Surrogate-model predictions

At the estimated r2SCAN level, Al_i, q = -1 in polar orthorhombic HfO2 shows an energy barrier for diffusion (excluding formation) of 1.64 eV.
According to ML-predicted r2SCAN, the -1 state of P in interstitial configuration in In2O3 (bixbyite) has an energy barrier for diffusion (excluding formation) of 1.68 eV.
According to surrogate r2SCAN, W migration by the interstitial mechanism in AlAs (space group F-43m) (zinc-blende, charge 0) has a kinetic barrier to long-range diffusion of 1.63 eV.
At the ML-predicted HSE06 level, Sr_C + V_C complex carrying total charge +2 in 4H-SiC shows a diffusion barrier of 5.02 eV.
At the ML-predicted r2SCAN level, the 0 state of Hf atom at an interstitial site in GaAs (zinc-blende) shows a migration barrier of 1.58 eV.
According to ML-predicted r2SCAN, interstitial Be atoms carrying total charge 0 in SiGe (space group F-43m) (ordered zinc-blende) has a kinetic barrier to long-range diffusion of 0.64 eV.
According to ML-r2SCAN, interstitial Co in the 0 charge state in Ge (diamond-cubic) has a migration barrier of 0.2 eV.
According to ML-predicted r2SCAN, mobile interstitial Nb in the 0 charge state in zinc-blende CdTe has an energy barrier for diffusion (excluding formation) of 1.01 eV.
At the ML-predicted r2SCAN level, B in interstitial configuration, q = +3 in diamond shows a migration barrier of 1.26 eV.
At the ML-predicted r2SCAN level, Ca substituting Ga and migrating via a Ga vacancy in charge state -2 in GaSb (space group F-43m) (zinc-blende) shows a long-range migration barrier of 1.97 eV.
According to ML-predicted r2SCAN, Ag_Ga bound to a nearest-neighbour Ga vacancy with charge -5 in Ga2O3 (β-phase) has an activation energy for migration of 1.9 eV.
At the ML-HSE06 level, Te on the N site paired with a N vacancy carrying total charge -2 in Si2N2O (orthorhombic) shows a migration energy of 4.83 eV.